Within ML-r²SCAN, Y2B3In4Ge (P-4m2) is found to have an ε′(633 nm) of -4.2.
Tb3Ir6Pd2Se2O16 (C2/m) was studied in ML-r2SCAN+rVV10, where its ε′(633 nm) equals 7.3.
Within ML-r²SCAN, Hf3AgZn (Pmmn) is found to have an ε′(633 nm) of 1.4.
ZrNi6Al6 (Immm) was studied in ML-r²SCAN, where its ε′(633 nm) equals -4.2.
Ca3Pd2Rh3Au4 (R-3m) was studied in ML-r²SCAN, where its ε′(633 nm) equals -8.0.
PdAl2 (Fm-3m) was studied in ML-r²SCAN, where its ε′(633 nm) equals -14.9.
Ca2LaZnBi4 (I-4m2) was studied in ML-r2SCAN+rVV10, where its ε′(633 nm) equals 10.6.
KLiRh2Pb5 (I4/mcm) was studied in ML-r²SCAN, where its ε′(633 nm) equals -0.9.
YIr2GaB (P3) was studied in ML-r²SCAN, where its ε′(633 nm) equals 5.7.
ScIrPtZn (Pmmm) was studied in ML-r²SCAN, where its ε′(633 nm) equals -0.2.
Within ML-r²SCAN, YPd2Al3 (P6/mmm) is found to have an ε′(633 nm) of -3.0.
Pd8AgGa2 (Immm) was studied in ML-r²SCAN, where its ε′(633 nm) equals -8.6.